Machine-learning estimates, not calculations

{"compound": "bulk hexagonal BN", "system": "nearest-neighbor pair of a nickel interstitial and beryllium substituting for boron", "method": "ML-HSE06", "binding energy (positive if they attract) (Fermi level at mid-gap) [eV]": 1.55}
{"compound": "monoclinic ZrO2", "system": "C_int with charge 0", "method": "ML-predicted HSE06", "migration enthalpy [eV]": 2.16}
{"compound": "cubic diamond (C)", "system": "one Cl atom in an interstitial position and a single C interstitial side by side", "method": "estimated HSE06", "remark": "shallow levels aren't counted", "ε(0/-1) measured down from the conduction band edge [eV]": 1.48}
{"compound": "4H-SiC", "system": "nearest-neighbour configuration of O at a site normally held by C and Ti substituting for C", "method": "surrogate HSE06", "association energy for O_C(0) + Ti_C(-1) → O_C–Ti_C(-1) [eV]": 1.41}
{"compound": "HfZrO4", "space_group": "Pc", "system": "Si_Zr-Sr_Hf pair, an ordered alloy", "method": "ML-HSE06", "remark": "shallow levels aren't counted", "E_C − ε(0/-2) [eV]": 4.01}
{"compound": "silicon", "system": "F_i defect and the Cr interstitial side by side", "method": "ML-predicted HSE06", "binding energy of the +2 complex [eV]": -0.07}
{"compound": "θ-Al2O3", "system": "nearest-neighbour configuration of a single P atom replacing O and an extra Li atom between lattice sites", "method": "surrogate HSE06", "energy released by the reaction P_O(0) + Li_i(+1) → P_O–Li_i(+1) [eV]": 0.23}
{"compound": "β-Ga2O3", "system": "Nb-on-Ga substitution immediately neighbouring Al substituting for Ga", "method": "ML-HSE06", "remark": "shallow levels aren't counted", "thermodynamic charge transition level (+1/0) from the valence band [eV]": 3.61}
{"compound": "wurtzite GaN", "system": "diffusing Cl interstitials [+3]", "method": "ML-predicted r2SCAN", "migration enthalpy [eV]": 1.44}
{"compound": "alpha-quartz SiO2", "system": "one Al atom in place of a host Si atom directly beside Te occupying one O site", "method": "ML-estimated HSE06", "binding energy (positive if they attract) (Fermi level at the conduction band's bottom) [eV]": 0.04}
{"compound": "bulk 2H-WS2", "system": "extra, interstitial F atom paired with interstitial N", "method": "ML-estimated HSE06", "remark": "shallow levels aren't counted", "transition level for 0/-1 relative to the VBM [eV]": 1.14}
{"compound": "wurtzite AlN", "system": "Ta-on-Al substitution in the first coordination shell of one Zr atom in place of a host Al atom", "method": "surrogate HSE06", "remark": "shallow levels aren't counted", "(+3/+2) level measured from the valence band maximum [eV]": 2.77}
{"compound": "InGaZnO4", "space_group": "P2/m", "system": "Ca in place of one Zn atom paired with a Ta atom occupying a Ga site, an ordered alloy", "method": "ML-HSE06", "binding energy (positive if they attract) (between neutral defects) [eV]": 0.15}
{"compound": "ferroelectric orthorhombic HfO2", "system": "B substituting for Hf directly beside the Sn-on-Hf substitution", "method": "ML-estimated HSE06", "pair binding energy for a Fermi level at the conduction band's bottom [eV]": -0.68}
{"compound": "bixbyite Y2O3", "system": "I on O's site next to Si on Y's site", "method": "ML-HSE06", "remark": "shallow levels aren't counted", "transition level below conduction band (-2/-3) [eV]": 0.02}
{"compound": "zinc-blende GaAs", "system": "Mn on Ga's site next to Si on As's site", "method": "estimated HSE06", "energy lowering upon pairing, Mn_Ga(0) + Si_As(-1) → Mn_Ga–Si_As(-1) [eV]": 0.17}